Estimated by a model fitted to DFT

estimated HSE06 hybrid DFT gives the complex formed by substitutional Se on the O site and a H interstitial defect (Se_O–H_i) in monoclinic Ga2O3 (remark: shallow levels aren't counted) a (+3/+5) level relative to the valence band maximum of 0.47 eV. surrogate HSE06 hybrid DFT predicts that the complex formed by a Fe interstitial defect and a vanadium interstitial defect in Si-I has a pair binding energy (Fe_i (q = 0) + vanadium_i (q = +1) ⇌ (Fe_i-vanadium_i) (q = +1), energy released on pairing) of 0.66 eV.